Pd8Al2Si (C2/m, #12); ML-r2SCAN meta-GGA; electrical resistivity times electron mean free path (ρ·λ) for transport along the best axis: 11.9 ×10⁻¹⁶ Ω m²